SrO (#225), substitutional sulfur on the oxygen site (S_O) by ML-r²SCAN with HSE06 band edges (remark: further charges may be stable) => (+/0) level relative to the valence band maximum 0.61 eV
Tb2Sn2O5S2 (#139), oxygen vacancy defect (Vac_O) by ML-DD-RSH-CAM (remark: further charges may be stable; 4f levels left out) => (+/0) level relative to the valence band maximum 1.54 eV